{"formula": "monoclinic C14H11N3S", "sg": "C2", "xc": "ML-r2SCAN, quasi-harmonic to first order", "direction-averaged linear expansion coefficient αL(300 K) computed with the r2SCAN functional [ppm/K]": 22}
{"formula": "orthorhombic CaGa6AgPt2", "sg": "Cmcm", "xc": "ML-r2SCAN meta-GGA", "predicted VBM–CBM gap [eV]": 0.0}
{"formula": "C7H9AgF4O4S2", "sg": "P-1", "xc": "ML-r2SCAN+rVV10", "me* [m0]": 6}
{"formula": "monoclinic CrNi3As4", "sg": "Pm", "case": "neutral Ni vacancy, nickel-rich environment", "xc": "ML-r2SCAN+rVV10", "energy of formation [eV]": 0.9}
{"formula": "lanthanum hafnium zirconium oxynitride glass (La0.56Hf0.25Zr0.19O0.688N0.688)", "xc": "ML-r2SCAN with HSE06's shift", "remark": "a learned potential made the glass; this method failed a lab check", "predicted optical gap E_opt from Tauc extrapolation [eV]": 3.0}
{"formula": "MgTi2F10", "sg": "C2/m", "case": "(131) surface", "xc": "ML-r2SCAN meta-GGA", "E_surf [J m-2]": 0.3}
{"formula": "La0.5Bi0.5Al0.75Sc0.25O3/Sr0.5Pb0.5SnO3 on NaTa0.5Nb0.5O3(001)", "xc": "an ML model of a dielectric-dependent hybrid + spin-orbit coupling", "remark": "this method failed a lab check", "VBO (La0.5Bi0.5Al0.75Sc0.25O3 relative to Sr0.5Pb0.5SnO3) [eV]": -0.3}
{"formula": "monoclinic Cu2P7", "sg": "C2/m", "case": "Zr substituting for P", "xc": "an ML model of the study of a defect (r2SCAN, against HSE06's band edges)", "remark": "further charges may be stable", "defect formation energy (DFE) with EF at the center of the band gap, under defect-favoring growth conditions [eV]": 2.7}
{"formula": "Ti0.52In0.3Sn0.18O1.85 glass", "xc": "ML-r2SCAN meta-GGA", "remark": "a learned potential made the glass", "static k value": 21}
{"formula": "orthorhombic LaCrTe3", "sg": "Pnma", "xc": "ML-r2SCAN meta-GGA", "mh* [m0]": 0.4}
{"formula": "TaSb3Mo2Pt2", "sg": "P21/c", "xc": "ML-DFT-LDA", "shear elastic modulus [GPa]": 56}
{"formula": "TiCoIn", "sg": "P-62m", "xc": "ML-r2SCAN meta-GGA", "bulk modulus [GPa]": 128}
{"formula": "Sn3Co", "sg": "Fm-3m", "case": "(331) surface", "xc": "ML-r2SCAN meta-GGA", "electron work function [eV]": 4.3}
{"formula": "cubic Ta (110) on a cubic PbSe (111) substrate", "xc": "ML-r2SCAN+rVV10", "remark": "this method failed a lab check", "work of separation W_sep [J m-2]": 2.3}
{"formula": "rhombohedral La3ScO6", "sg": "R-3", "case": "Sc self-interstitial, at the chemical potential limit most favorable to the defect", "xc": "ML-r2SCAN with HSE06 band edges", "remark": "further charges may be stable", "defect formation energy at mid-gap [eV]": -1.5}
{"formula": "orthorhombic NaNb6O15F", "sg": "Amm2", "case": "calculated at 300 K", "xc": "ML-r2SCAN meta-GGA", "κL (isotopically pure) [W/m·K]": 4}
{"formula": "Ag (100) contact to 1L-ZrS3", "xc": "ML-r2SCAN+rVV10 with HSE06 band edges", "remark": "this method failed a lab check", "Schottky barrier Φn [eV]": 0.1}
{"formula": "tetragonal Mg3Al5", "sg": "P4/mmm", "case": "Al/Mg site exchange, charge: 0", "xc": "ML-r2SCAN meta-GGA", "formation energy of a close antisite pair [eV]": 0.2}
{"formula": "monolayer PdSe2 on VN(100)", "xc": "ML-r2SCAN+rVV10 with HSE06 band edges", "remark": "this method failed a lab check", "Schottky barrier Φn [eV]": 0.6}
{"formula": "orthorhombic Mg5CuAg2(110) surface", "sg": "Pbam", "xc": "ML-r2SCAN meta-GGA", "E_surf [J m-2]": 0.9}
{"formula": "amorphous Ag73Ni27 oxide", "xc": "ML-r2SCAN with HSE06's shift", "remark": "a learned potential made the glass; this method failed a lab check", "predicted optical gap E_opt from Tauc extrapolation [eV]": 2.0}
{"formula": "CuTiTaO5", "sg": "Pnma", "case": "(012) surface", "xc": "ML-r2SCAN meta-GGA", "chlorine adsorption energy calculated with the r²SCAN functional [eV]": -0.8}
{"formula": "InGaAs (In content 6.25%)/Al0.6875Ga0.3125As0.6875P0.3125 heterojunction on GaAs(110)", "xc": "ML-HSE06 + spin-orbit coupling", "remark": "this method failed a lab check", "VBO (In0.0625Ga0.9375As relative to Al0.6875Ga0.3125As0.6875P0.3125) [eV]": 0.5}
{"formula": "Ru (10-11) contact to 1L-ZrNCl", "xc": "ML-r2SCAN+rVV10", "ideal work of separation (unrelaxed) [J m-2]": 0.5}